At the ML-r2SCAN meta-GGA level, Mn₅Ru₄W₂Zn [R-3, #148] shows a R(633 nm) of 59.9 %.
At the ML-r2SCAN+rVV10 level, I4/mcm Nb5Ge3(110) on Fd-3m Bi2Ru2O7(100) shows a ΔΦ (Nb₅Ge₃ relative to Bi₂Ru₂O₇) of -0.68 eV.
According to ML-r2SCAN+rVV10, P6/mmm NbB2(10-11) on R-3m Pt2Te3(0001) has a smallest cross-interface atomic separation of 2.36 Å.
According to ML-r2SCAN meta-GGA, Au₇ScSn₅Sr₂ [P4/m, #83] has an interband ε_2 averaged over 800–2500 nm of 39.5.
According to ML-r2SCAN+rVV10, SnSr₅Te₆ [C2/m, #12] has a modulus of hydrostatic compression of 38 GPa.
According to ML-r2SCAN meta-GGA, CaBr2F8 [I422] (at 300 K) has an upper cut-off frequency enclosing 50% of the integrated spectral thermal conductivity κ(ω) of 42.4 cm^-1.
According to ML-r2SCAN meta-GGA, Mo₄PtTa₅ [P4/mmm, #123] has an interband ε_2 at 0.75 eV of 71.
According to ML-r2SCAN shifted to the HSE06 gap, CaF₄Li₂ [P2₁/c, #14] has a predicted offset of the absorption onset above the band gap of 0.098 eV.
At the ML-r2SCAN meta-GGA level, Ag₄F₁₂FeTcTl [P-31c, #163] shows a VB1–VB2 splitting in the spin channel of the VBM of 0.006 eV.
According to ML-r2SCAN meta-GGA, BaCdSi [P6₃/mmc, #194] has a R(550 nm) of 38.4 %.
According to ML-r2SCAN with spin–orbit coupling, C₁₃H₁₇NO₂S [P-1, #2] has a CB spin splitting of 0.0 meV.
According to ML-r2SCAN+rVV10, Bi₆Pd₁₇RhTe₂ [R3m, #160] has an interband ε_2 at 3 eV of 12.2.